Properties predicted by machine learning for real and hypothetical materials

compound; space group; functional; absorption of a small sphere in water (700 to 1350 nm) [μm²/μm³]
Mg₂RhIn; No. 123; ML-r²SCAN; 3.30
Mg₄Sn₂₄Pd₃Au₃; No. 139; ML-r²SCAN; 2.28